crystal; space group; theory; γ_surf [J m-2]
Zr17MoO18(10-11) slab; P-62m; ML-DFT (r2SCAN); 1.8
LaAuSn(11-24) slab; P63/mmc; ML-DFT (r2SCAN); 0.9
PrSn2(010) slab; Cmmm; ML-DFT (r2SCAN); 0.7
YSc3Se4(331) slab; Cmmm; ML-r2SCAN+rVV10; 0.7